Predictions of a model fitted to DFT for real and hypothetical materials

LaAlO3 (#62), Cl-on-O substitution (Cl_O) by ML-DD-RSH-CAM (remark: further charges may be stable) => charge-state transition level (+/0) referenced to the VBM 6.42 eV
ZrO2 (P21/c), Nb on Zr's site by ML-r2SCAN with HSE06 band edges (remark: further charges may be stable) => charge-state transition level (+/0) referenced to the VBM 3.73 eV
Bi2Mg4O9 (P-3c1), Al on Bi's site by ML-DFT-HSE06 (remark: further charges may be stable) => charge-state transition level (+/0) referenced to the VBM 0.87 eV
scheelite-type SrZnF4, O-on-F substitution (O_F) by ML-DFT-HSE06 (remark: further charges may be stable) => charge-state transition level (+/0) referenced to the VBM 1.67 eV